{"formula": "TaSbH2O4", "sg": "P4/mmm", "xc": "ML-r2SCAN shifted to the HSE06 gap", "absorption threshold for vertical transitions at α = 1 μm⁻¹ [eV]": 3.93}
{"formula": "Cu2InAlSeS3", "sg": "P1", "xc": "ML-r2SCAN shifted to the HSE06 gap", "absorption threshold for vertical transitions at α = 1 μm⁻¹ [eV]": 1.92}
{"formula": "MnCr2O8", "sg": "C2/m", "xc": "ML-r2SCAN+rVV10 shifted to the HSE06 gap", "absorption threshold for vertical transitions at α = 1 μm⁻¹ [eV]": 2.99}
{"formula": "RbRh5O8", "sg": "C2/m", "xc": "ML-r2SCAN shifted to the HSE06 gap", "absorption threshold for vertical transitions at α = 1 μm⁻¹ [eV]": 2.60}
{"formula": "C6H7Ca2NO9S", "sg": "P-1", "xc": "ML-r2SCAN+rVV10 shifted to the HSE06 gap", "absorption threshold for vertical transitions at α = 1 μm⁻¹ [eV]": 4.56}
{"formula": "KRh5S8", "sg": "C2/m", "xc": "ML-r2SCAN shifted to the HSE06 gap", "absorption threshold for vertical transitions at α = 1 μm⁻¹ [eV]": 1.59}
{"formula": "Mg3ZnTe4O16", "sg": "Cm", "xc": "ML-r2SCAN shifted to the HSE06 gap", "absorption threshold for vertical transitions at α = 1 μm⁻¹ [eV]": 3.78}
{"formula": "ordered MgTe0.5S0.5", "sg": "Ima2", "xc": "ML-r2SCAN shifted to the HSE06 gap + spin-orbit coupling", "absorption threshold for vertical transitions at α = 1 μm⁻¹ [eV]": 3.32}
{"formula": "Se16H16BrNO5", "sg": "P21", "xc": "ML-r2SCAN+rVV10 shifted to the HSE06 gap", "absorption threshold for vertical transitions at α = 1 μm⁻¹ [eV]": 2.76}
{"formula": "Nd2RhO3N", "sg": "I4mm", "xc": "ML-r2SCAN shifted to the HSE06 gap", "absorption threshold for vertical transitions at α = 1 μm⁻¹ [eV]": 1.97}
{"formula": "PrBiO3", "sg": "Pnma", "xc": "ML-r2SCAN shifted to the HSE06 gap", "absorption threshold for vertical transitions at α = 1 μm⁻¹ [eV]": 4.09}
{"formula": "Cd3O4", "sg": "Pbam", "xc": "ML-r2SCAN shifted to the HSE06 gap", "absorption threshold for vertical transitions at α = 1 μm⁻¹ [eV]": 1.86}
{"formula": "LaPbO4", "sg": "R3c", "xc": "ML-r2SCAN+U shifted to the HSE06 gap", "absorption threshold for vertical transitions at α = 1 μm⁻¹ [eV]": 1.82}
{"formula": "Rb2SOF4", "sg": "Cmcm", "xc": "ML-r2SCAN shifted to the HSE06 gap", "absorption threshold for vertical transitions at α = 1 μm⁻¹ [eV]": 6.58}
{"formula": "Se14H10FN3O", "sg": "P-1", "xc": "ML-r2SCAN+rVV10 shifted to the HSE06 gap", "absorption threshold for vertical transitions at α = 1 μm⁻¹ [eV]": 2.38}
{"formula": "K3MnIrCl8", "sg": "Pmn21", "xc": "ML-r2SCAN+rVV10 shifted to the HSE06 gap", "absorption threshold for vertical transitions at α = 1 μm⁻¹ [eV]": 2.94}
{"formula": "Na3Y(GaO3)2", "sg": "P21/c", "xc": "ML-r2SCAN shifted to the HSE06 gap", "absorption threshold for vertical transitions at α = 1 μm⁻¹ [eV]": 4.82}
{"formula": "Al3Cd3Te4As3S15", "sg": "C2/m", "xc": "ML-r2SCAN shifted to the HSE06 gap", "absorption threshold for vertical transitions at α = 1 μm⁻¹ [eV]": 1.99}
{"formula": "C12H16CdN2O10", "sg": "P-1", "xc": "ML-r2SCAN+rVV10 shifted to the HSE06 gap", "absorption threshold for vertical transitions at α = 1 μm⁻¹ [eV]": 3.94}
{"formula": "Ti5Sn2O12", "sg": "P21/m", "xc": "ML-r2SCAN+U shifted to the HSE06 gap", "absorption threshold for vertical transitions at α = 1 μm⁻¹ [eV]": 3.08}
{"formula": "C14H19Te", "sg": "P-1", "xc": "ML-r2SCAN+rVV10 shifted to the HSE06 gap", "absorption threshold for vertical transitions at α = 1 μm⁻¹ [eV]": 2.60}
{"formula": "La4Re2O9(YO3)", "sg": "Cm", "xc": "ML-r2SCAN shifted to the HSE06 gap", "absorption threshold for vertical transitions at α = 1 μm⁻¹ [eV]": 1.68}
{"formula": "C4H6In2Mo4N6O13", "sg": "P-1", "xc": "ML-r2SCAN+rVV10 shifted to the HSE06 gap", "absorption threshold for vertical transitions at α = 1 μm⁻¹ [eV]": 3.85}
{"formula": "Rb2AgPaSe4", "sg": "P2/m", "xc": "ML-r2SCAN+rVV10 shifted to the HSE06 gap", "absorption threshold for vertical transitions at α = 1 μm⁻¹ [eV]": 1.75}